# ML estimates for possibly hypothetical materials

ML-r2SCAN+rVV10 with HSE06 band edges run on cubic LaNi₂(100)/orthorhombic LaYO₃(001) (remark: this method failed a lab check) finished: n-type SBH = 2.47 eV
ML-r2SCAN+rVV10 with HSE06 band edges run on trigonal Sb₂Te(0001)/monoclinic HfZrO₄(001) [ferroelectric hafnia (100)] (remark: this method failed a lab check) finished: n-type SBH = 1.72 eV
ML-r2SCAN+rVV10 with HSE06 band edges run on α-Ga(111)/perovskite NdScO₃(001) (remark: this method failed a lab check; 4f levels left out) finished: n-type SBH = 2.47 eV
ML-r2SCAN+rVV10 with HSE06 band edges run on Cmcm TaB(111) on I4/mcm CsN3(100) (remark: this method failed a lab check) finished: n-type SBH = 2.11 eV
ML-r2SCAN+rVV10 with HSE06 band edges run on rhombohedral As(0001)/tetragonal BaTiO₃(110) (remark: this method failed a lab check) finished: n-type SBH = 0.30 eV
ML-r2SCAN+rVV10 with HSE06 band edges run on cubic BaNbO₃(110)/rock-salt CdO(100) (remark: this method failed a lab check) finished: n-type SBH = -1.07 eV
ML-r2SCAN+rVV10 with HSE06 band edges run on bcc Mo(100)/zinc-blende ZnTe(100) (remark: this method failed a lab check) finished: n-type SBH = 1.33 eV
ML-r2SCAN+rVV10 with HSE06 band edges run on orthorhombic FeAl₃Si₂(100)/tetragonal SnO₂(110), lattice match 2 (remark: this method failed a lab check) finished: n-type SBH = -0.48 eV
ML-r2SCAN+rVV10 with HSE06 band edges run on cubic Fe(110)/monoclinic As₂Se₃(010) (remark: this method failed a lab check) finished: n-type SBH = 1.28 eV
ML-r2SCAN+rVV10 with HSE06 band edges run on tetragonal TiAl(110)/cubic CrN(100) (remark: this method failed a lab check) finished: n-type SBH = 0.39 eV
ML-r2SCAN+rVV10 with HSE06 band edges run on AlB2-type YSi₂(112̄0)/tetragonal XeIF₇(001) (remark: this method failed a lab check) finished: n-type SBH = 1.25 eV
ML-r2SCAN+rVV10 with HSE06 band edges run on trigonal PtSe₂(0001)/cubic ZnS(111)A, lattice match 2 (remark: this method failed a lab check) finished: n-type SBH = 2.76 eV
ML-r2SCAN+rVV10 with HSE06 band edges run on MoSi2-type TaNi₂(112)/monoclinic HfO₂(111) (remark: this method failed a lab check) finished: n-type SBH = 1.53 eV
ML-r2SCAN+rVV10 with HSE06 band edges run on tetragonal CoGa₃(001)/trigonal HfS₂(0001) (remark: this method failed a lab check) finished: n-type SBH = 0.26 eV
ML-r2SCAN+rVV10 with HSE06 band edges run on hexagonal Hf(0001)/orthorhombic AlGaN₂(100) [wurtzite (11-20)] (remark: this method failed a lab check) finished: n-type SBH = 1.54 eV
ML-r2SCAN+rVV10 with HSE06 band edges run on orthorhombic YSi(010)/monoclinic Y₂SiO₅(111̄), lattice match 2 (remark: this method failed a lab check) finished: n-type SBH = 1.44 eV